Learned estimates of DFT results for known or invented materials (not first-principles results).

ML-r2SCAN with HSE06 band edges run on Zr3In/AlP(001) contact (remark: this method failed a lab check) finished: Schottky barrier to the conduction band = 0.38 eV